Compound; Symmetry; Method; Electronic polarizability αe [Å³ per formula unit]
GeOS2Sr; P2_12_12_1; ML-HSE06 hybrid DFT; 13.2
AlO7SbSr3; I4mm; ML-HSE06 hybrid DFT; 17.0
Nb2Ir2GaBi; I-42d; ML-r2SCAN meta-GGA; 24.2
CoO14Se2Tb2Te2; P1; ML-HSE06 hybrid DFT; 31.1
AgHgO8S2; C2/m; ML-PBEsol+U; 21.5
F2O4Ru3; Pmn2_1; ML-PBEsol+U; 19.9
CsS4SmSn; P2_12_12_1; ML-r2SCAN and r2SCAN+rVV10; 27.1
BiF6Rb2Tl; P2_1/c; ML-HSE06 hybrid DFT; 17.0